Estimated by a model fitted to DFT

Fd-3m Si(100) on I-42d CuInS2(101) | ML-estimated r2SCAN+rVV10 | work of separation 1.5 J/m²
film of ThCl4(101) [I41/amd] on TaBO4(110) [I41/amd] | ML-estimated r2SCAN+rVV10 | work of separation 0.4 J/m²
film of Ta2C(0001) [P-3m1] on Nb3Au(110) [Pm-3n] | ML-estimated r2SCAN+rVV10 | work of separation 5 J/m²
CuZn(110) deposited on rhombohedral MoB2-structured MoB2(10−14) | ML-estimated r2SCAN+rVV10 (remark: this method has passed no lab check, and failed one on pairs that react) | work of separation 2.9 J/m²
film of Hf(0001) [P63/mmc] on Pt2Si3(10-10) [P63/mmc] | ML-estimated r2SCAN+rVV10 | work of separation 3.7 J/m²
R-3m Tl2O(0001) on Fm-3m PbS(100) | ML-estimated r2SCAN+rVV10 | work of separation 0.4 J/m²
Au(111) deposited on B-type pentoxide-structured Nb2O5(100) | ML-estimated r2SCAN+rVV10 (remark: this method failed a lab check: a work of adhesion's change between two substrates) | work of separation 0.6 J/m²
film of V(110) [Im-3m] on MoO2(100) [P42/mnm] | ML-estimated r2SCAN+rVV10 | work of separation 4.5 J/m²
film of ThN(100) [Fm-3m] on CaSnO3(010) [Pnma] | ML-estimated r2SCAN+rVV10 (remark: this method failed a lab check: work of separation) | work of separation 3.4 J/m²
P-6m2 WN(10-10) on I4/mcm Ni2B(211) | ML-estimated r2SCAN+rVV10 | work of separation 2.2 J/m²
Sc(0001) deposited on HfO2(101) (tetragonal zirconia type) | ML-estimated r2SCAN+rVV10 (remark: this method failed a lab check: a work of adhesion's change between two substrates) | work of separation 2.2 J/m²
Pmmn Cu3Al(100) on Pm-3m YAg(100) | ML-estimated r2SCAN+rVV10 | work of separation 2.8 J/m²
film of Au(111) [Fm-3m] on Na2O(111) [Fm-3m] | ML-estimated r2SCAN+rVV10 (remark: this method failed a lab check: work of separation) | work of separation 0.7 J/m²
P6/mmm YGa2(11-20) on I4/mmm Mn2Au(110) | ML-estimated r2SCAN+rVV10 | work of separation 2.4 J/m²
film of Co2AlSi2(0001) [P-3m1] on SrZrN2(10-14) [R-3m] | ML-estimated r2SCAN+rVV10 (remark: this method failed a lab check: work of separation) | work of separation 1.6 J/m²
Im-3m Fe(110) on P4/nmm Ba2OTe(001) | ML-estimated r2SCAN+rVV10 (remark: this method failed a lab check: work of separation) | work of separation 0.8 J/m²
film of W5Si3(110) [I4/mcm] on Nb2Se3(10-1) [P21/m] | ML-estimated r2SCAN+rVV10 | work of separation 1.5 J/m²
film of IrO2(110) [P42/mnm] on YNiBi(110) [F-43m] | ML-estimated r2SCAN+rVV10 (remark: this method failed a lab check: work of separation) | work of separation 3.1 J/m²
P42/mnm IrO2(110) on P63/mmc Cd(10-10) | ML-estimated r2SCAN+rVV10 | work of separation 2 J/m²
film of ZrIr3(110) [Pm-3m] on ScB2(10-11) [P6/mmm] | ML-estimated r2SCAN+rVV10 | work of separation 4.6 J/m²
film of TaSi2(0001) [P6422] on AgBr(111) [Fm-3m] | ML-estimated r2SCAN+rVV10 (remark: this method failed a lab check: work of separation) | work of separation 1.3 J/m²
In(101) on ZnAl2O4(001) (spinel structure) | ML-estimated r2SCAN+rVV10 (remark: this method failed a lab check: a work of adhesion's change between two substrates) | work of separation 0.5 J/m²
film of Nb3B4(001) [Immm] on NbRh3(110) [Pm-3m] | ML-estimated r2SCAN+rVV10 | work of separation 5.2 J/m²
film of Ge(110) [Fd-3m] on BaSnO3(110) [Pm-3m] | ML-estimated r2SCAN+rVV10 | work of separation 1.6 J/m²
Pb(001) deposited on Ta-terminated ε-Fe2N-structured Ta2N(0001) | ML-estimated r2SCAN+rVV10 (remark: this method has passed no lab check, and failed one on pairs that react) | work of separation 2.6 J/m²
film of LiPb(10-11) [R-3m] on CaHI(001) [P4/nmm] | ML-estimated r2SCAN+rVV10 (remark: this method failed a lab check: work of separation) | work of separation 0.3 J/m²
I4/mmm In(101) on R-3m BaSiF6(11-20) | ML-estimated r2SCAN+rVV10 (remark: this method failed a lab check: work of separation) | work of separation 0.3 J/m²
film of Ta4AlC3(0001) [P63/mmc] on ThO2(111) [Fm-3m] | ML-estimated r2SCAN+rVV10 (remark: this method failed a lab check: work of separation) | work of separation 1.6 J/m²
film of FeNi3(111) [Pm-3m] on NaHF2(01-12) [R-3m] | ML-estimated r2SCAN+rVV10 (remark: this method failed a lab check: work of separation) | work of separation 0.4 J/m²
film of HfB2(10-11) [P6/mmm] on InGaSb2(100) [P-4m2] [zincblende (110)] | ML-estimated r2SCAN+rVV10 (remark: this method failed a lab check: work of separation) | work of separation 1.6 J/m²
film of AuSn4(010) [Ccce] on VB(010) [Cmcm] | ML-estimated r2SCAN+rVV10 | work of separation 3.2 J/m²
I4/mmm WSi2(101) on P63/mmc Zr2N2S(0001) | ML-estimated r2SCAN+rVV10 (remark: this method failed a lab check: work of separation) | work of separation 2.1 J/m²